Surrogate-model predictions

{"compound": "4H-SiC", "system": "interstitial tungsten diffusion, q = +4", "method": "ML-estimated DFT-r2SCAN", "migration barrier [eV]": 2.07}